Within ML-r2SCAN+rVV10 with HSE06 band edges, gold(111) (Fm-3m)/boron subphosphide (10-11) (R-3m), fit 2 (remark: this method failed a lab check) is found to have an electron injection barrier of 1.75 eV.